Surrogate-model predictions

According to ML-HSE, the Li-In pair (Liᵢ–In_Sn) in rutile tin(IV) oxide has a binding energy of the complex ((In_Sn–Liᵢ)⁺¹ formed from In_Sn⁰ + Liᵢ⁺¹, positive means attraction) of 0.24 eV.

At the estimated HSE level, the Ga-Cu pair (Gaᵢ–Cu_Ga) in monoclinic gallia shows a binding energy of the complex ((Cu_Ga–Gaᵢ)⁺² formed from Cu_Ga⁻¹ + Gaᵢ⁺³, positive means attraction) of 2.5 eV.